Estimates, from a fitted model

Columns: ML-estimated band gap [eV]; ML-estimated total thermal conductivity [W/(cm K)]; ML-estimated melting point [K]; ML-estimated volume per atom [Å^3]
Ga2 Se8 Sn1 Sr3: 2.1 0.0065 1264 27.3
YSnSe3: 1.2 0.0102 1276 26.4
Na1 S6 Sb1 Si2: 2.5 0.0098 884 23.2
Cu0.01Ag0.99Br: 2.6 0.0084 688 24.2
Al2 Ba1 Hf1 O6: 6.0 0.0376 2171 11.94
AgZn1.94Eu0.06AlSe4: 2.4 0.0129 1372 23.5
Cd0.9Y0.1O (Fm-3m): 2.8 0.0294 1634 13.61
Al1 C3 Cl5 N1 O1 S1: 4.2 0.0135 388 22.5
Ge1 S4 Sm2: 2.1 0.0103 1494 22.7
Sn0.46Ge0.54S: 1.4 0.0102 914 22.5
TbBTe3: 0.9 0.0122 1233 28.2
Li1 P2 S6 Sc1: 2.6 0.0188 1083 21.6
Cd0.9Zn0.1I2 (P-3m1): 3.4 0.0067 730 36.4
BaS0.2Se0.8: 3.3 0.0325 2081 35.0
InSb0.02As0.98: 0.37 0.145 1141 28.0
Sb0.7As0.3TeRh: 0.51 0.054 1502 21.1